A fitted model's guesses for materials that may not exist

rhombohedral C₂CaNiO₆ in #148 was studied in ML-r2SCAN+U and HSE06, where its strongest infrared line's intensity equals 5966 km/mol.
Within ML-r2SCAN meta-GGA, KCa2(BO3)Cl2 in R32 is found to have a strongest infrared line's intensity of 2302 km/mol.
Ge3TeMo3S8 in P4/mmm was studied in ML-r2SCAN+rVV10 and r2SCAN, where its strongest infrared line's intensity equals 892 km/mol.
Sm3WO6I3 in P63/m was studied in ML-r2SCAN meta-GGA, where its strongest infrared line's intensity equals 3938 km/mol.
Within ML-r2SCAN+U and HSE06, monoclinic BaNb₂O₈Sr₂ in #15 is found to have a strongest infrared line's intensity of 1764 km/mol.
Within ML-r2SCAN+rVV10 and r2SCAN, hexagonal AsBa₃Sb₂ in #189 is found to have a strongest infrared line's intensity of 253 km/mol.
Fr2NaCeF6 in Fm-3m was studied in ML-r2SCAN+U and HSE06, where its strongest infrared line's intensity equals 996 km/mol.
Within ML-r2SCAN meta-GGA, tetragonal BaO₄SrZr in #107 is found to have a strongest infrared line's intensity of 2034 km/mol.
monoclinic Cd₂H₂O₆Se in #15 was studied in ML-r2SCAN meta-GGA, where its strongest infrared line's intensity equals 960 km/mol.
trigonal Ge₅HgO₁₄Sr₃ in #150 was studied in ML-r2SCAN meta-GGA, where its strongest infrared line's intensity equals 2345 km/mol.
Within ML-r2SCAN+U and HSE06, triclinic Mn₃O₈Se in #1 is found to have a strongest infrared line's intensity of 1727 km/mol.
Within ML-r2SCAN meta-GGA, CaHfSn2O7 in C2 is found to have a strongest infrared line's intensity of 1447 km/mol.
Within ML-r2SCAN+U and HSE06, LiCeSb4O12 in C2/c is found to have a strongest infrared line's intensity of 1819 km/mol.
Within ML-r2SCAN+rVV10 and r2SCAN, monoclinic Hg₂Se₃TeZn₂ in #5 is found to have a strongest infrared line's intensity of 287 km/mol.
Within ML-r2SCAN meta-GGA, monoclinic Bi₂Li₃PuS₆ in #12 is found to have a strongest infrared line's intensity of 1983 km/mol.
Within ML-r2SCAN meta-GGA, triclinic CaMgO₆Si₂ in #2 is found to have a strongest infrared line's intensity of 940 km/mol.